Estimated by a model fitted to DFT

We ran ML-estimated HSE06 on the Pd_C-Te_Si pair in 4H-SiC (space group P63mc) and found that its energy lowering upon pairing, Pd_C(-1) + Te_Si(+2) → Pd_C–Te_Si(+1) is 1.88 eV.

When the Mo-on-Ga substitution and Fe occupying one Ga site side by side in beta-Ga2O3 is calculated with ML-predicted HSE06, the E_B (neutral) is 0.1 eV.

We ran estimated HSE06 on the nearest-neighbour pair of C on the O sublattice and the W-on-Zr substitution in monoclinic ZrO2 and found that its charge-neutral pair binding energy is 3.4 eV.

We ran ML-predicted HSE06 on the S_Si-Ni_i pair in c-Si and found that its binding energy (positive if they attract) (between neutral defects) is 0.43 eV.

We ran ML-estimated HSE06 on the As vacancy immediately neighbouring Cl occupying one As site in zinc-blende AlAs and found that its binding energy (positive if they attract) (Fermi level at the conduction band's bottom) is 0.77 eV.

When Ga occupying one P site in the first coordination shell of the Se-on-P substitution in zinc-blende InP is calculated with estimated HSE06, the binding energy (Fermi level at mid-gap) is 0.25 eV.

We ran surrogate HSE06 on W occupying one Hf site directly beside the Mg-on-Hf substitution in o-HfO2 (space group Pca21) and found that its energy released by the reaction Mg_Hf(-2) + W_Hf(-6) → Mg_Hf–W_Hf(-8) is -1.34 eV.

When the F interstitial immediately neighbouring the C_i defect in wurtzite GaN is calculated with surrogate HSE06, the stabilization energy of the pair in C_i(+2) + F_i(-1) → C_i–F_i(+1) is 2.28 eV.

We ran ML-HSE06 on the 1NN complex of Li at an interstitial site with substitutional Mo on the Ge site in alpha-quartz GeO2 (space group P3121) and found that its binding energy when E_F lies at mid-gap is -0.16 eV.

When substitutional Cu on the Zn sublattice beside substitutional C on the Zn sublattice in wurtzite ZnO is calculated with estimated HSE06, the binding energy (positive if they attract) (C_Zn(0) + Cu_Zn(0) → C_Zn–Cu_Zn(0)) is 0.8 eV.

When a complex of Sc substituting for Al and one Be atom in place of a host Al atom at nearest-neighbour separation in α-Al2O3 is calculated with ML-HSE06, the binding energy (attraction positive) for Be_Al(+1) + Sc_Al(0) → Be_Al–Sc_Al(+1) is 0.41 eV.

When the Hf_B-S_N complex in cubic BN is calculated with ML-estimated HSE06, the fixed-charge binding energy (q = +2) is -1.28 eV.

When C on Ge's site next to interstitial Cr in diamond-cubic Ge (space group Fd-3m) is calculated with surrogate HSE06, the binding energy of the 0 complex is 0.4 eV.

When the K interstitial with the B_Ga substitutional defect as its nearest neighbour in zinc-blende GaAs (space group F-43m) is calculated with surrogate HSE06, the binding energy with the Fermi level at mid-gap is -0.06 eV.

We ran surrogate HSE06 on a nearest-neighbor pair of an extra, interstitial Co atom and Mg on the La site in hexagonal La2O3 (space group P-3m1) and found that its binding energy (positive if they attract) (between neutral defects) is 4 eV.

We ran estimated HSE06 on Sr at a site normally held by C and an empty C lattice site on neighbouring sites in cubic diamond (C) and found that its binding energy evaluated at the valence band's top is 8.35 eV.

When Nb on Al's site next to Sb on Al's site in rhombohedral perovskite LaAlO3 is calculated with ML-HSE06, the binding energy (positive if they attract) (Nb_Al(+2) + Sb_Al(0) → Nb_Al–Sb_Al(+2)) is 0.26 eV.

We ran surrogate HSE06 on one Si atom in place of a host Sn atom directly beside the Cd-on-Sn substitution in rutile SnO2 and found that its binding energy of the complex formed via Cd_Sn(+1) + Si_Sn(+1) → Cd_Sn–Si_Sn(+2) is 0.53 eV.

When the O-on-F substitution paired with substitutional I on the F site at nearest-neighbour distance in fluorite CaF2 is calculated with ML-estimated HSE06, the defect-pair binding energy for I_F(+1) + O_F(+1) → I_F–O_F(+2) is 1.82 eV.

We ran ML-estimated HSE06 on Be substituting for Ga paired with a K atom occupying a Zn site in crystalline InGaZnO4, with Ga and Zn ordered in rows and found that its stabilization energy of the pair in Be_Ga(+1) + K_Zn(+1) → Be_Ga–K_Zn(+2) is 1.18 eV.

We ran surrogate HSE06 on the B_Si-Cd_Si pair in alpha-quartz SiO2 and found that its neutral-state association energy is 1.72 eV.

When a complex of interstitial Cu and an extra, interstitial H atom in wurtzite BeO is calculated with ML-estimated HSE06, the defect-pair binding energy for Cu_i(-1) + H_i(-1) → Cu_i–H_i(-2) is 0.1 eV.

We ran surrogate HSE06 on a copper atom at an interstitial site beside aluminum on the scandium site in cubic Sc2O3 (space group Ia-3) and found that its complex binding energy for total charge +3 is 0.54 eV.

We ran ML-estimated HSE06 on a complex of a Sn atom occupying an Al site and a Li_i interstitial in wurtzite AlN and found that its association energy for Sn_Al(-1) + Li_i(+1) + e⁻ → Sn_Al–Li_i(-1) is 1.3 eV.